Estimates, from a fitted model

Columns: ML-estimated highest phonon frequency ω_max [cm-1]; ML-estimated linear thermal expansivity [10⁻⁶ K⁻¹]; ML-estimated volume per atom [Å³]; ML-estimated Vickers hardness H_V [GPa]
Zr12Ru4Ce 240, 8.8, 21.2, 4.8
VRbOF4 1000, 29.3, 15.77, 1.9
Ni2IrNa2O5 590, 14.0, 10.31, 6.7
MoMgO3 740, 8.2, 10.57, 10
CaNaS2 340, 20.5, 22.6, 1.5
Mg2As1.9P0.1O7 1100, 6.6, 11.71, 6.3
TbTl2Ge2 190, 16.0, 23.8, 1.6
CaSr3B2Ge8O23 1100, 8.4, 12.83, 6.9
ScRb2CsCl6 (Fm-3m, #225) 320, 29.1, 32.7, 0.78
PbVBi3S8 400, 14.4, 23.8, 1.3
Ag12Ga4Sr4Cs6S19 370, 18.9, 25.2, 1.8
Zn3Cu0.7Co0.3Al8O16 820, 7.0, 9.50, 15
Sr1.9Eu0.1Si5N8 1100, 5.2, 12.21, 18
CsCd0.75Ba0.25F3 430, 16.5, 18.95, 1.6
In2Bi3S7I 300, 15.6, 25.4, 1.2
VMn3K2O8 830, 14.8, 13.98, 5.8
ZnCaO2 600, 12.7, 12.37, 5.6
HgTlBr3 190, 32.7, 32.3, 0.34
Sn2Cs3I9 (P6_3/mmc, #194) 160, 35.0, 45.8, 0.57
GeBiSBr4Cl 370, 23.9, 30.8, 0.9
PrAgSe2 180, 14.3, 25.2, 1.3
CaBr2O6 840, 34.2, 15.42, 2.4
HgCs4P2 340, 30.7, 42.3, 1.0
MgFe2(SAg3)4 270, 17.7, 17.80, 1.2
zinc indate 620, 7.5, 12.57, 7.9
MnGeO (P4/nmm, #129) 480, 14.1, 14.35, 5.1
BeGeAs2 560, 6.2, 19.59, 9
Sn2RbAs2 220, 21.4, 29.7, 1.9
Cd0.94Mn0.06Te (F-43m, #216) 170, 5.1, 33.2, 0.75
F2 (P6_3/mmc, #194) 1100, 43.2, 15.11, 0.53
Rb2NaYCl6 290, 32.3, 29.7, 0.68
ZnBaH4 1500, 19.2, 14.41, 2.3